Approximate values: calculated results with some random noise added.

Our approximate r2SCAN estimate of the (0 0 1) in-plane migration barrier for Cuᵢ migration in tetragonal SnO (P4/nmm, no. 129, q = +1) is about 0.44 eV.
Approximate HSE06 complex binding energy (neutral defects, > 0 is attractive) for In on Hf's site next to Si on Hf's site in monoclinic HfO2 (P21/c): about 0.3 eV.
The entry for largely disordered Mg deposited on HfO₂, with 2 interfacial O atoms per nm² (remark: a learned potential made the glass) records the approximate r2SCAN W_sep (unrelaxed) as about 2.84 J m⁻².
Evaluating the complex binding energy (neutral defects, > 0 is attractive) for the F-In pair (Fᵢ–In_Ge) in Ge with approximate HSE06 gives about 0.96 eV.
Within approximate HSE06, the (0 0 1) in-plane migration barrier for Zrᵢ migration in hexagonal BN (P6₃/mmc, no. 194, q = +2, unpaired electrons: 2) comes to about 0.96 eV.
For a system consisting of the Mg-C pair (Mg_Zr–C_O) in monoclinic ZrO₂, the approximate HSE06 complex binding energy (neutral defects, > 0 is attractive) is about 5.29 eV.
Approximate r2SCAN+rVV10 with HSE06 band edges predicts the Schottky barrier to the valence band for YAg (110) on top of SiO₂ (110) (I4̄2d) (remark: this method failed a lab check: a barrier's change between two metals on one substrate) to be 6.37 eV.
At the approximate HSE06 level, the complex binding energy (Fermi energy at the valence band edge, > 0 is attractive) for the vacancy-Ge pair (V_N–Ge_Al) in AlN is about -1.59 eV.
